Neural-network predictions (not calculations)

tetragonal Rh2Ru in I4/mmm, No. 139, (102) surface by ML-r2SCAN meta-GGA → E_surf 2.66 J m-2
tetragonal Co3HfMn4Nb2V4 in P4/mmm, No. 123 by ML-r2SCAN meta-GGA → Drude plasma energy ħΩ_p 3.18 eV
HfGeO4 in I41/amd, O vacancy by ML-r2SCAN with HSE06 band edges (remark: further charges may be stable) → charge-state transition level (−1/0) referenced to the VBM 5.32 eV
trigonal BaCdCl2H2O2 in P3m1, No. 156 by ML-HSE06 hybrid DFT → estimated bandgap energy 4.87 eV
orthorhombic AcAg4Cr8O32Y3 in I222, No. 23 by ML-r2SCAN+U → G-modulus 26.0 GPa
a-(HfO2)0.413(ZnO)0.265(SiO2)0.265(La2O3)0.058 by ML-r2SCAN+rVV10 (remark: a learned potential made the glass) → energy of formation from the elements -3.13 eV atom⁻¹
tetragonal CsF4 in I4/mmm, No. 139, (001) surface by ML-r2SCAN meta-GGA → valence band maximum below the vacuum level 7.83 eV
a-(HfO2)0.798(ZrO2)0.138(Al2O3)0.064 by ML-r2SCAN+rVV10 (remark: a learned potential made the glass) → energy of formation from the elements -3.67 eV atom⁻¹
titanite-type AlCaFO4Si by ML-HSE06 hybrid DFT → high-frequency dielectric constant 2.75
orthorhombic BaIr2O5 in Imma, No. 74 by ML-r2SCAN meta-GGA → estimated bandgap energy 0.00 eV
a-As41Sb15Te40Se4 by ML-r2SCAN+D3 (remark: a learned potential made the glass) → estimated bandgap energy with band tails omitted 1.05 eV
orthorhombic O11Ta2Te2 in Imm2, No. 44 by ML-r2SCAN, with HSE06's ε∞ → static εr 19.3
monolayer SnS2 on ZrSiS by ML-r2SCAN+rVV10 with HSE06 band edges (remark: this method failed a lab check) → n-type SBH 0.26 eV
rhombohedral NaYS2(0001)/cubic BP(111)A heterostructure, fit 3 by ML-r2SCAN+rVV10 with HSE06 band edges → hole barrier from the film into the substrate 0.33 eV
amorphous Si73Sr18Al9 oxide by ML-HSE06 hybrid DFT (remark: a learned potential made the glass) → estimated energy gap including band tails 5.52 eV
monoclinic Al2InP3 in Cc, No. 9 by ML-r2SCANh → static εr 10.2
tetragonal InNaS4Sn in I-4, No. 82 by ML-r2SCAN meta-GGA → r2SCAN electronic dielectric constant 4.53
tetragonal TiAl(110) contact on eulytine-type Bi4Ge3O12(100) by ML-r2SCAN+rVV10 with HSE06 band edges (remark: this method failed a lab check) → n-type SBH 1.63 eV
orthorhombic Cl5Cs3Cu in Ibam, No. 72 by ML-r2SCAN+rVV10 → E_form -1.85 eV atom⁻¹
monoclinic PbSe4Sn3 in P21/m, No. 11 by ML-r2SCAN+rVV10 → effective mass of a hole (m*h) 0.37 m_0
rhombohedral NiS(11-20) contact on orthorhombic Rb2ZnCl4(011) by ML-r2SCAN+rVV10 with HSE06 band edges (remark: this method failed a lab check) → n-type SBH 3.28 eV
monoclinic C9H3N3 in C2/c, No. 15 by ML-r2SCAN+rVV10 → estimated bandgap energy 3.20 eV
tetragonal AgPt3Sn4Y2 in P-4m2, No. 115 by ML-r2SCAN meta-GGA → G-modulus 21.7 GPa
hexagonal CsLuO2 in P63/mmc, No. 194 by ML-r2SCAN meta-GGA (remark: without LO-TO splitting) → highest phonon wavenumber at q = 0 (without LO–TO splitting) 508 cm⁻¹